Machine-learning estimates, not calculations

monoclinic HfO2, Ti-on-Hf substitution and the W_Hf substitutional defect on neighbouring sites by ML-HSE06 (remark: shallow levels aren't counted) → energy of the -2/-3 transition above the valence band top 5.55 eV